Estimated by a model fitted to DFT

wurtzite GaN [P63mc], F_N substitutional defect in the first coordination shell of one Ti atom in place of a host Ga atom
functional: estimated HSE06
reaction energy gain for F_N(+2) + Ti_Ga(+1) → F_N–Ti_Ga(+3): -1.1 eV

m-HfO2, Cr_i interstitial beside calcium at a hafnium site
functional: estimated HSE06
remark: shallow levels aren't counted
-2/-3 level, VBM-referenced: 5.36 eV

4H-SiC, vacancy on the Si sublattice next to the Ag_C substitutional defect
functional: ML-HSE06
binding energy (positive if they attract) (Ag_C(+2) + v_Si(0) → Ag_C–v_Si(+2)): 5.08 eV